# Surrogate-model predictions for known or invented materials

* (HfO2)0.663(SiO2)0.232(P2O5)0.105 glass: ML-DFT (r2SCAN) (remark: a learned potential made the glass) static dielectric constant ε_0 10.6
* Ge8Si4Te88 glass (at.%): ML-DFT (r2SCAN) (remark: a learned potential made the glass) static dielectric constant ε_0 30.8
* amorphous Zn55Ti27Ga18 oxide: ML-DFT (r2SCAN) (remark: a learned potential made the glass) static dielectric constant ε_0 16.5
* amorphous Ge53Ga18Te29: ML-DFT (r2SCAN) (remark: a learned potential made the glass) static dielectric constant ε_0 21.4
* (SiO2)0.8(SnO2)0.2 glass: ML-DFT (r2SCAN) (remark: a learned potential made the glass) static dielectric constant ε_0 5.08
* (ZnO)0.39(SiO2)0.34(TeO2)0.27 glass: ML-DFT (r2SCAN) (remark: a learned potential made the glass) static dielectric constant ε_0 9.9
* amorphous P39S61: ML-DFT (r2SCAN) (remark: a learned potential made the glass) static dielectric constant ε_0 6.88
* (SiO2)0.791(Al2O3)0.099(GeO2)0.11 glass: ML-DFT (r2SCAN) (remark: a learned potential made the glass) static dielectric constant ε_0 4.39
* amorphous Hf57Al38Fe5 oxide: ML-DFT (r2SCAN) (remark: a learned potential made the glass) static dielectric constant ε_0 15.3
* amorphous As57Al34Ni9 oxynitride with 50% N: ML-DFT (r2SCAN) (remark: a learned potential made the glass) static dielectric constant ε_0 11.8
* (Nb2O5)0.64(SiO2)0.246(Ga2O3)0.114 glass: ML-DFT (r2SCAN) (remark: a learned potential made the glass) static dielectric constant ε_0 16.6
* Zr23Te77 glass (at.%): ML-DFT (r2SCAN) (remark: a learned potential made the glass) static dielectric constant ε_0 25.8
* amorphous Nb60Bi25La10Si5 oxide: ML-DFT (r2SCAN) (remark: a learned potential made the glass) static dielectric constant ε_0 24.5
* melt-quenched amorphous HfSrSiON (29.1 at.% Hf, 4 at.% Sr, 3.3 at.% Si, 53.5 at.% O and 10.2 at.% N): ML-DFT (r2SCAN) (remark: a learned potential made the glass) static dielectric constant ε_0 18.0
* amorphous Al42Sb24Se34: ML-DFT (r2SCAN) (remark: a learned potential made the glass) static dielectric constant ε_0 14.3
* amorphous Sn37In25W23Ga15 oxide: ML-DFT (r2SCAN) (remark: a learned potential made the glass) static dielectric constant ε_0 14.0